Estimated by a model fitted to DFT

| Crystal | Functional | Remark | Work of separation [J/m²] |
|---|---|---|---|
| Li(110) deposited on CaMoO₄(112) (scheelite structure) | ML-r2SCAN+rVV10 | this method failed a lab check: a work of adhesion's change between two substrates | 1.31 |
| P-31c Ti6O(10-10) on P63mc Ru7B3(10-10) | ML-r2SCAN+rVV10 | - | 5.74 |
| film of cubic K₂Se(111) on orthorhombic BaPdS₂(110) | ML-r2SCAN+rVV10 | - | 0.45 |
| film of hexagonal NiSb(0001) on fcc Cu(110) | ML-r2SCAN+rVV10 | - | 3.45 |
| film of full-Heusler Co₂FeSi(110) on orthorhombic CsPbBr₃(010) | ML-r2SCAN+rVV10 | this method failed a lab check: work of separation | 1 |
| film of tetragonal BaNb₇O₉(001) on orthorhombic BiInO₃(110) | ML-r2SCAN+rVV10 | this method failed a lab check: work of separation | 1.08 |
| film of cubic Rb₂O(110) on cubic CdS(110) | ML-r2SCAN+rVV10 | - | 0.94 |
| Fm-3m PrH2(110) on Cmcm CrB(010) | ML-r2SCAN+rVV10 | - | 2.83 |